Estimates, from a fitted model

ML-estimated room-temperature resistivity [μΩ cm]
K<sub>0.893</sub>Cu<sub>0.057</sub>Ni<sub>1.86</sub>Se<sub>2</sub>: 290
Lu<sub>2</sub>Pd<sub>2</sub>I (P4/mbm): 65
CuPb: 15
Eu2Co12As6.3P0.7: 180
Co9TbO4: 150
Ni6Sn5: 28
La<sub>5</sub>As<sub>3</sub>: 230
Cr<sub>0.92</sub>Pd<sub>0.08</sub> (Im-3m): 58